Properties predicted by machine learning for possibly hypothetical materials:

MnGaNb [P4/nmm] by ML-r2SCAN => largest sphere-integrated spin magnetic moment 3.2 μ_B
rhombohedral Mg₂Au₄ZnAl [R-3m, No. 166] by ML-r2SCAN => ρλ product along the best axis 10 ×10⁻¹⁶ Ω m²
triclinic CaBi₂PdSe₆ [P1, No. 1] by ML-r2SCAN => r2SCAN band gap without spin-orbit coupling 0.5 eV
monoclinic RbPrPdO₃ [C2/m, No. 12] by ML-r2SCAN => elastic constant C44 27 GPa
monoclinic GdSc₃O₆ [P2₁/m, No. 11], neutral missing scandium atom, under scandium-rich conditions by ML-r2SCAN => defect formation energy (no ionic relaxation) 15 eV
orthorhombic FeAl₃Si₂(110) covered by orthorhombic SrSn(001) by ML-r²SCAN+rVV10 => shortest film–substrate distance 2.6 Å
monoclinic Ti₃Zn₆Sn₃GeO₂₀ [P2₁/c, No. 14], 300 K by ML-r2SCAN => lattice component of thermal diffusivity 1.3 mm²/s
tetragonal Y₂NiAu [P4/mmm, No. 123] by ML-r2SCAN => ρλ product along the best axis 9 ×10⁻¹⁶ Ω m²
monoclinic NaCu₂(SO₄)₂(OH)₂ [C2/m, No. 12] by ML-r2SCAN => vibrational free energy at 600 K 11 meV per atom
MgRu2Se6 [P321] by ML-r2SCAN => elastic constant C13 63 GPa
cubic Ho₃Au₃Sb₄ [I-43d, No. 220], 300 K by ML-r2SCAN => off-diagonal contribution to lattice thermal conductivity in percent 11
tetragonal Hf₄GaAl₃ [I4/mmm, No. 139] by ML-r2SCAN => product of resistivity and mean free path 11 ×10⁻¹⁶ Ω m²
GdIn5Co2B2Pt [Fddd] by ML-r2SCAN => site magnetic moment (max.) 7 μ_B
orthorhombic BaHf₂Mn₆Ga₃Co₂ [Cmcm, No. 63] by ML-r2SCAN => mass density 7.9 g/cm^3
tetragonal YIn₈ [I4/mmm, No. 139] by ML-r2SCAN => RMS Fermi velocity 8 ×10⁵ m/s
rhombohedral AgCuRhF₆ [R-3, No. 148], 300 K by ML-r2SCAN => frequency below which phonons contribute 90% of κL 152 cm-1
tetragonal Au₂MgAl [P4/mmm, No. 123] by ML-r2SCAN => optical dielectric constant (imaginary part, 633 nm) 23
tetragonal HfTiMoAl [P4mm, No. 99] by ML-r2SCAN => ρλ along the worst axis 21 ×10⁻¹⁶ Ω m²
rhombohedral Yb₂(CN₂)₃ [R-3c, No. 167] by ML-r2SCAN => me* in the ab plane 25 m₀
a-Al–Ba–B–Si–O (18 at.% Al, 9.8 at.% Ba, 8.2 at.% B, 4.9 at.% Si and 59 at.% O) by ML-r²SCAN with HSE06's shift (remark: a learned potential made the glass; this method failed a lab check) => n (λ = 633 nm) 1.63
monoclinic Ga₃RhI₂O₅ [P2₁, No. 4] by ML-r2SCAN => estimated smallest direct band-gap energy Eg,dir 1.7 eV
tetragonal SbMoO₄ [I4₁md, No. 109] by ML-r²SCAN+U => ΘD 548 K
a-Pb₃₂Ca₁₈O₅₀ by ML-r²SCAN+rVV10 (remark: a learned potential made the glass) => average coordination number of the cations 4.3
monoclinic HfPdPt [Cm, No. 8] by ML-r2SCAN => cohesive energy Ec including the spin-orbit interaction 6.1 eV/atom